CaYMnFeReNi(102) surface [P4/mmm] was studied in ML-RPBE, where its adsorption energy of H by RPBE equals -0.76 eV.

MoBe₆ [R3̄] was studied in ML-r²SCAN, where its formation energy equals 0.00 eV/atom.

Within ML-r²SCAN, CaPdAgP₂ [I4̄m2] is found to have a plasma frequency of 4.38 eV.

Within ML-r²SCAN+rVV10, amorphous Al₂O₃–TiO₂–B₂O₃ (28 mol% Al₂O₃, 48.5 mol% TiO₂, 23.5 mol% B₂O₃) (remark: a learned potential made the glass) is found to have a formation energy of -3.02 eV/atom.

Within ML-PBEsol, Nb2MnNi2 [P4/mbm] is found to have a resistivity at 300 K of 73 μΩ cm.

amorphous Ag68Ge32 oxide was studied in ML-r²SCAN (remark: a learned potential made the glass), where its static dielectric constant equals 14.1.

Within ML-HSE06, Be6Al2O9 [P-31m] is found to have a predicted band gap of 8.63 eV.

MgScBO₄(101̄) surface [P1] was studied in ML-r²SCAN, where its ionization potential equals 6.16 eV.

Within ML-r²SCAN+U, KV(HPO₃)₂ [Cmc2₁] (at 300 K) is found to have an isotopically pure lattice thermal conductivity of 2.03 W/(m K).

amorphous Hf45Al37La18 oxide was studied in ML-r²SCAN with HSE06's shift (remark: a learned potential made the glass; this method failed a lab check), where its predicted Tauc gap equals 5.73 eV.

Within ML-r²SCAN, Ca2AlO3Br [P4/nmm] is found to have a predicted band gap of 4.71 eV.

Within ML-DD-r²SCANH with spin-orbit coupling, ordered AgIn₀.₅Ga₀.₅O₂ [C2/m] is found to have a predicted band gap of 2.23 eV.